SiSnF6 [Fm-3m] was studied in ML-DFT (r2SCAN), where its universal elastic anisotropy index equals 13.3. Within ML-DFT (r2SCAN), La4Pd3Au [Cmm2] is found to have a universal elastic anisotropy index of 0.56. Within ML-DFT (r2SCAN), CoTa6Mo2 [C2/m] is found to have a universal elastic anisotropy index of 0.121. Within ML-DFT (r2SCAN), Mg5PdCu4 [P4/mmm] is found to have a universal elastic anisotropy index of 3.0. TaScAl2 [P4/mmm] was studied in ML-DFT (r2SCAN), where its universal elastic anisotropy index equals 2.43. Within ML-DFT (r2SCAN), V2Ge2Au [C2/c] is found to have a universal elastic anisotropy index of 0.48. Y5C3P [P21/m] was studied in ML-DFT (r2SCAN), where its universal elastic anisotropy index equals 0.52. Sc4Se5Te [C2/m] was studied in ML-DFT (r2SCAN), where its universal elastic anisotropy index equals 0.57. Within ML-r2SCAN+U, In4Hf9Si4O30 [C2/m] is found to have a universal elastic anisotropy index of 0.65. Within ML-DFT (r2SCAN), Y3Ni2Ge2 [Immm] is found to have a universal elastic anisotropy index of 0.65. Within ML-r2SCAN+U, Li2V2ZnO4F6 [C2] is found to have a universal elastic anisotropy index of 1.07. SnCoRu [Imma] was studied in ML-DFT (r2SCAN), where its universal elastic anisotropy index equals 0.43. Ca3LaNi2 [C2/m] was studied in ML-DFT (r2SCAN), where its universal elastic anisotropy index equals 0.89. ZrTaCu [C2/m] was studied in ML-DFT (r2SCAN), where its universal elastic anisotropy index equals 0.65. Within ML-DFT (r2SCAN), Ba3Fe2Ti [P4/mmm] is found to have a universal elastic anisotropy index of 1.92. Within ML-DFT (r2SCAN), Ta8Cr [I4/mmm] is found to have a universal elastic anisotropy index of 0.072. Within ML-DFT (r2SCAN), Zr3IrAu2Al3 [P-62m] is found to have a universal elastic anisotropy index of 0.41. Within ML-DFT (r2SCAN), LaIr2SbGe [Imm2] is found to have a universal elastic anisotropy index of 0.32. Within ML-DFT (r2SCAN), CaZn4 [Cmcm] is found to have a universal elastic anisotropy index of 1.66. Zr3RuIr2Ga3 [P-62m] was studied in ML-DFT (r2SCAN), where its universal elastic anisotropy index equals 0.30. ScHf2Ni2 [P4/mbm] was studied in ML-DFT (r2SCAN), where its universal elastic anisotropy index equals 0.55. ThTiGa [P-62m] was studied in ML-DFT (r2SCAN), where its universal elastic anisotropy index equals 0.56. HfNb2O7 [C2/c] was studied in ML-DFT (r2SCAN), where its universal elastic anisotropy index equals 0.96. YFeZn [Pnma] was studied in ML-DFT (r2SCAN), where its universal elastic anisotropy index equals 0.89.